Ba$_{3}$Ca$_{4}$Er$_{3}$CuNi$_{3}$ (space group #7) by ML-DFT (r2SCAN) => room-temperature resistivity 103 uOhm cm
Y2Te3 (space group Cm) by ML-r2SCAN+rVV10 => hole eff. mass 0.48 m_0
ZrTe$_{2}$(0001) [P-3m1]/SrSnO$_{3}$(101) [Pnma], fit 2 by ML-r2SCAN+rVV10 (remark: this method failed a lab check) => work of separation 0.44 J/m^2
Ca2Mg5Ga3Ag9Rh2 (space group P4/mmm) by ML-DFT (PBEsol) => E$_{f}$ -0.27 eV per atom
magnesium methanide (space group #227) by ML-DFT (r2SCAN) => estimated electronic band gap 1.03 eV
interface of In$_{0.8125}$Al$_{0.1875}$As$_{0.5}$P$_{0.5}$ with InAs grown on InP(001) by ML-HSE06 with spin–orbit coupling (remark: this method failed a lab check) => conduction-band edge of InAs above that of In$_{0.8125}$Al$_{0.1875}$As$_{0.5}$P$_{0.5}$ -0.50 eV
RbUOCl$_{4}$ (space group #12), Th replacing Rb, in the growth that favours it most by ML-r2SCAN with HSE06 band edges (remark: further charges may be stable) => defect formation enthalpy with the Fermi energy at midgap 1.35 eV
YZn(100) [Pm-3m]/CuI(110) [F-43m] by ML-r2SCAN+rVV10 with HSE06 band edges (remark: this method failed a lab check) => n-type SBH 1.11 eV